Rb2HPO4·2H2O (P21/c), H vacancy; ML-HSE06 (remark: further charges may be stable); acceptor ionization energy (0/−) 1.77 eV
Ge7P10Sr (No. 1), C incorporated on the P sublattice; ML-HSE06 (remark: further charges may be stable); acceptor ionization energy (0/−) 0.12 eV
AsGaSe3 (No. 36), Ni incorporated on the Ga sublattice; ML-HSE06 (remark: further charges may be stable); acceptor ionization energy (0/−) 0.09 eV
MgCd4Te5 (R3m), Sb on Te's site; ML-HSE06 (remark: further charges may be stable); acceptor ionization energy (0/−) 0.50 eV
Rb3Sr13La6As3P6O40 (C2), Sc on O's site; ML-r²SCAN with HSE06 band edges (remark: further charges may be stable); acceptor ionization energy (0/−) 2.88 eV
S3Zr (No. 63), Cl incorporated on the S sublattice; ML-HSE06 (remark: further charges may be stable); acceptor ionization energy (0/−) 1.73 eV
Cu2MgSSe3Si (No. 8), P incorporated on the Si sublattice; ML-r²SCAN with HSE06 band edges (remark: further charges may be stable); acceptor ionization energy (0/−) 1.55 eV
Ag2CdS4Sn (No. 121), Nd incorporated on the Sn sublattice; ML-HSE06 (remark: further charges may be stable; 4f levels left out); acceptor ionization energy (0/−) 0.22 eV
Ba3Ga2N4 (No. 205), Ba antisite on the Ga site; ML-r²SCAN with HSE06 band edges (remark: further charges may be stable); acceptor ionization energy (0/−) 0.93 eV
SrSnS3 (Pnma), In on Sn's site; ML-HSE06 (remark: further charges may be stable); acceptor ionization energy (0/−) 0.25 eV
As4Cu6S12Zn3 (No. 146), Li incorporated on the Zn sublattice; ML-HSE06 (remark: further charges may be stable); acceptor ionization energy (0/−) 0.06 eV
ordered W0.25Mo0.75S2 (No. 187), Mo vacancy; ML-r²SCAN+rVV10 with HSE06 band edges (remark: further charges may be stable); acceptor ionization energy (0/−) 0.41 eV
Y6BiO12 (P3), Bi on Y's site; ML-DD-RSH-CAM (remark: further charges may be stable); acceptor ionization energy (0/−) 2.77 eV
ordered AgInSe1.5S0.5 (No. 5), As incorporated on the Se sublattice; ML-DD-RSH-CAM (remark: further charges may be stable); acceptor ionization energy (0/−) 0.94 eV
PtSeSn (No. 29), N incorporated on the Se sublattice; ML-HSE06 (remark: further charges may be stable); acceptor ionization energy (0/−) 0.50 eV
Sr7Hf(BO3)6 (R-3), Ni on Hf's site; ML-HSE06 (remark: further charges may be stable); acceptor ionization energy (0/−) 1.14 eV
O4TaY (No. 15), Ta antisite on the Y site; ML-r²SCAN with HSE06 band edges (remark: further charges may be stable); acceptor ionization energy (0/−) 5.12 eV
S2Te (No. 3), N incorporated on the S sublattice; ML-HSE06 (remark: further charges may be stable); acceptor ionization energy (0/−) 0.62 eV
BeO3Zn2 (No. 44), N incorporated on the O sublattice; ML-r²SCAN with HSE06 band edges (remark: further charges may be stable); acceptor ionization energy (0/−) 2.01 eV
O7Ra3Ti2 (No. 42), Ra vacancy; ML-r²SCAN with HSE06 band edges (remark: further charges may be stable); acceptor ionization energy (0/−) 0.67 eV
Ca2Sn (Pnma), Ca vacancy; ML-HSE06 (remark: further charges may be stable); acceptor ionization energy (0/−) 0.00 eV
C10H22O2 (No. 14), H self-interstitial; ML-DD-RSH-CAM (remark: further charges may be stable); acceptor ionization energy (0/−) 7.41 eV
GaLu5S9 (No. 2), Mg incorporated on the Ga sublattice; ML-HSE06 (remark: further charges may be stable); acceptor ionization energy (0/−) 0.41 eV
Al4BaO7 (No. 31), K incorporated on the Ba sublattice; ML-HSE06 (remark: further charges may be stable); acceptor ionization energy (0/−) 0.82 eV